compound, symmetry, functional, maximum Drude plasma frequency [eV]
CaIrMg2, "Cmcm, #63", ML-r²SCAN, 4.60
B4Co4Ga, "P42/nmc, #137", ML-r²SCAN, 2.51
BaHfNiZn, "I-4m2, #119", ML-r²SCAN, 3.43
Mn4Ni2SiY, "P-4m2, #115", ML-r²SCAN, 2.44